Estimates for ideal, clean interfaces

estimated r2SCAN+rVV10 predicts that orthorhombic CrB4(001) with a hexagonal Ti(10-11) overlayer has an interface separation energy of 5.46 J/m².
estimated r2SCAN+rVV10 gives cubic Ag(110) with a trigonal Ta2C(01-11) overlayer an interface separation energy of 2.28 J/m².
estimated r2SCAN+rVV10 predicts that rhombohedral SmSI(0001) with a cubic AlSb(111)A overlayer has an interface separation energy of 0.29 J/m².
estimated r2SCAN+rVV10 predicts that P63/mmc Hf(10-10) on I4/m Nb5Te4(110) has an interface separation energy of 2.06 J/m².
estimated r2SCAN+rVV10 gives Pnma LaAsTe(001) on R-3m KTbS2(10-14) an interface separation energy of 0.82 J/m².
estimated r2SCAN+rVV10 gives I41/amd CaCrO4(100) on P42/mnm MgF2(100) an interface separation energy of 0.34 J/m².
estimated r2SCAN+rVV10 gives cubic PbS(100) with a tetragonal W2B(211) overlayer (remark: this method failed a lab check: work of separation) an interface separation energy of 2.37 J/m².
estimated r2SCAN+rVV10 predicts that cubic CaF2(111) with a trigonal ZrSe2(0001) overlayer has an interface separation energy of 0.28 J/m².
estimated r2SCAN+rVV10 gives cubic TiIr3(111) with a hexagonal Ti3SiC2(0001) overlayer an interface separation energy of 5.58 J/m².
estimated r2SCAN+rVV10 gives orthorhombic MoP2(010) with a cubic MgAg(100) overlayer an interface separation energy of 2 J/m².
estimated r2SCAN+rVV10 predicts that tetragonal CaWO4(112) with a hexagonal Pt2Ge(10-10) overlayer (remark: this method failed a lab check: work of separation) has an interface separation energy of 0.72 J/m².
estimated r2SCAN+rVV10 predicts that tetragonal In(001) with a cubic Nb3Ge(100) overlayer has an interface separation energy of 2.63 J/m².
estimated r2SCAN+rVV10 gives orthorhombic OsP2(010) with a hexagonal CuS(0001) overlayer (remark: this method failed a lab check: work of separation) an interface separation energy of 1.26 J/m².
estimated r2SCAN+rVV10 gives orthorhombic Pd3S(001) with a tetragonal TaNi2(001) overlayer an interface separation energy of 4.09 J/m².
estimated r2SCAN+rVV10 predicts that rhombohedral RbHoO2(0001) with a cubic LuNiSb(110) overlayer has an interface separation energy of 0.34 J/m².
estimated r2SCAN+rVV10 predicts that tetragonal LaSF(001) with a cubic RbI(100) overlayer has an interface separation energy of 0.22 J/m².
estimated r2SCAN+rVV10 predicts that hexagonal ScAl3C3(0001) with a hexagonal Pt2B(10-10) overlayer (remark: this method failed a lab check: work of separation) has an interface separation energy of 2.75 J/m².
estimated r2SCAN+rVV10 gives tetragonal HfSiS(001) with a rhombohedral Mo3Te4(10-11) overlayer an interface separation energy of 0.46 J/m².
estimated r2SCAN+rVV10 predicts that cubic PaAs(100) with a cubic TmIn3(100) overlayer has an interface separation energy of 1.58 J/m².
estimated r2SCAN+rVV10 gives I4/mmm NbPd3(001) on F-43m BeTe(100) (remark: this method failed a lab check: work of separation) an interface separation energy of 2.66 J/m².
estimated r2SCAN+rVV10 gives Pm-3n Mo3Si(100) on I4/mmm In(001) an interface separation energy of 2.66 J/m².
estimated r2SCAN+rVV10 predicts that hexagonal MoS2(0001) with a cubic Nb3Ge(111) overlayer (remark: this method failed a lab check: work of separation) has an interface separation energy of 1.36 J/m².
estimated r2SCAN+rVV10 predicts that Pnma NiSi(111) on Fm-3m Cs2ZrCl6(110) (remark: this method failed a lab check: work of separation) has an interface separation energy of 0.41 J/m².
estimated r2SCAN+rVV10 predicts that hexagonal BN(0001) with an orthorhombic CuSe2(001) overlayer (remark: this method failed a lab check: work of separation) has an interface separation energy of 0.27 J/m².
estimated r2SCAN+rVV10 predicts that tetragonal NbPd3(112) with a cubic TiN(100) overlayer has an interface separation energy of 2.16 J/m².
estimated r2SCAN+rVV10 predicts that cubic SrZrO3(110) with a cubic CsBr(110) overlayer has an interface separation energy of 0.75 J/m².
estimated r2SCAN+rVV10 gives La(111) on anti-CdI2-type Ta2C(01−11) (remark: this method has passed no lab check, and failed one on pairs that react) a work of interfacial separation per unit area of 2.64 J/m².
estimated r2SCAN+rVV10 predicts that cubic TiC(100) with a tetragonal FeNi(001) overlayer has an interface separation energy of 3.58 J/m².
estimated r2SCAN+rVV10 predicts that hexagonal Ru(0001) with a hexagonal Co(0001) overlayer has an interface separation energy of 4.7 J/m².
estimated r2SCAN+rVV10 gives tetragonal Ga2AsP(112) [zincblende (110)] with a cubic ZrMo2(100) overlayer (remark: this method failed a lab check: work of separation) an interface separation energy of 3.45 J/m².
estimated r2SCAN+rVV10 predicts that cubic Na(111) with a cubic Pb(111) overlayer has an interface separation energy of 0.78 J/m².
estimated r2SCAN+rVV10 gives monoclinic BiSe2(100) with a cubic FeRh(110) overlayer (remark: this method failed a lab check: work of separation) an interface separation energy of 2.28 J/m².